## SrCrGeBiN4 (Cm)
ML-r²SCAN results
remark: without LO-TO splitting
highest zone-center phonon frequency: 818 cm-1

## a-W52Y48
ML-r²SCAN results
remark: a learned potential made the glass
density: 9.72 g/cm³

## P42/nmc Nb4O5(100) on F-43m BeS(100)
ML-r²SCAN+rVV10 results
remark: this method failed a lab check
work of separation: 2.26 J/m²

## trigonal Bi4 Mn1 Pd7 Pt7 Sc1 (#157)
ML-r²SCAN results
plasma frequency: 3.26 eV

## Gd3Si5 on SiGe(110)
ML-r²SCAN with HSE06 band edges results
remark: this method failed a lab check; 4f levels left out
electron barrier: 0.67 eV

## bilayer BiTeBr
ML-r²SCAN+rVV10 results
remark: this method failed a lab check
work of separation: 0.234 J/m²

## Ba3CaCd8As2P6 (C2), Ir on Cd's site
ML-r²SCAN with HSE06 band edges results
remark: further charges may be stable
transition level above valence band (0/-1): 0.68 eV

## non-crystalline 81.6HfO2-16.3TiO2-2Ta2O5 (mol%)
ML-r²SCAN+rVV10 results
remark: a learned potential made the glass
density: 8.66 g/cm³

## PdSb2 on InP(110)
ML-r²SCAN results
interface energy: 0.82 J/m²

## non-crystalline As26Sb18Si7Te40Se9
an ML model of a learned potential results
density: 5.21 g/cm³

## RuO2 on CdZnTe2(001)
ML-r²SCAN results
interface energy: -0.27 J/m²

## a-SiO2/a-HfO2 interface with Ce–Li oxide interlayer (cation ratio 50:50)
ML-r²SCAN results
remark: a learned potential made the glass; this method failed a lab check; the HfO2 is largely crystalline
threshold shift: -0.726 V

## cubic Hf1 Sc1 Zn2 (#225)
ML-PBEsol with spin–orbit coupling results
phonon-limited resistivity at 300 K: 30.8 μΩ cm

## GeSSe (No. 12), neodymium substitutional on germanium, in the growth regime where the defect forms most readily
ML-r²SCAN+rVV10 with HSE06 band edges results
remark: further charges may be stable
formation energy with Fermi level in mid gap: 2.33 eV

## tetragonal Al1 Ga2 Sr1 Zn1 (#123)
ML-r²SCAN results
plasma frequency: 4.99 eV

## TbPdIn2 (Cmcm)
ML-r²SCAN results
formation energy: -0.76 eV/atom

## orthorhombic Ba2 Hg1 Nb2 O8 (#55)
ML-HSE results
electronic permittivity: 4.13

## K2Ba2AgTe6AsPb4 (P-1)
ML-r²SCAN+rVV10 results
formation energy: -0.91 eV/atom

## RuO2(110)–monolayer MoS2 interface
ML-r²SCAN+rVV10 with HSE06 band edges results
remark: this method failed a lab check
electron barrier: 1.17 eV

## monoclinic O5 Se1 Zr1 (#15), (201) surface plane
ML-r²SCAN results
surface energy: 0.57 J/m2

## rhombohedral As6 Mg3 Si5 (#146), (As_Si + Si_As) defect complex, charge: 0
ML-r²SCAN+rVV10 results
energy to exchange two nearby atoms: 1.21 eV

## orthorhombic O3 Pb1 Ru1 (#62)
ML-r²SCAN results
formation energy: -1.17 eV/atom

## LaY2Ga6Fe3 (I-4)
ML-r²SCAN results
estimated band gap: 0.00 eV

## hexagonal Os1 V3 Zr2 (#190), (10-12) surface plane
ML-r²SCAN results
work function: 3.64 eV